Assume the ML-estimated point of fusion of Cl$_2$O is 250 K.
Assume the ML-estimated point of fusion of Si(Ga3O5)4 is 1696 K.
Assume the ML-estimated point of fusion of ZrAg$_2$Cl$_6$ (zirconium silver chloride) is 739 K.
Assume the ML-estimated point of fusion of LiHoTi$_3$F$_{16}$ (lithium holmium titanium fluoride) is 844 K.